Approximate values: calculated results with some random noise added.

The interfacial work of separation that approximate r2SCAN+rVV10 assigns to trigonal Ac2O3(0001) covered by Heusler Co2MnSn(111) (remark: this method failed a lab check: work of separation) is about 2.7 J m-2.
We consider Fd-3m LuIr2(111) on Pnnm RuAs2(010) (remark: this method failed a lab check: work of separation), for which the approximate r2SCAN+rVV10 interfacial work of separation is about 2.6 J m-2.
At the approximate r2SCAN+rVV10 level, the interfacial work of separation for hexagonal Ti2AlC(0001) covered by hexagonal NiAs(10-11) is 5.03 J m-2.
Approximate r2SCAN+rVV10 predicts the interfacial work of separation for cubic Si(111) covered by tetragonal Ta5Ge3(211) (remark: this method failed a lab check: work of separation) to be about 3.2 J m-2.
The interfacial work of separation that approximate r2SCAN+rVV10 assigns to tetragonal HgCdTe2(100) [zincblende (110)] covered by fergusonite GdNbO4(110) is 0.69 J m-2.
The short answer is that the approximate r2SCAN+rVV10 interfacial work of separation for fluorite CaF2(110) covered by orthorhombic Sb2S3(100) is about 0.50 J m-2.
Estimated interfacial work of separation for cubic InSb(110) covered by tetragonal Bi2OS2(001) (approximate r2SCAN+rVV10): 0.1 J m-2.
Within approximate r2SCAN+rVV10, the interfacial work of separation for cubic PbTiO3(100) covered by cubic NiAl(110) (remark: this method failed a lab check: work of separation) comes to 1.2 J m-2.
Note that the approximate r2SCAN+rVV10 interfacial work of separation for W(110) on Al2O3(11−20) (corundum structure) (remark: this method failed a lab check: a work of adhesion's change between two substrates) is 1.8 J m-2.
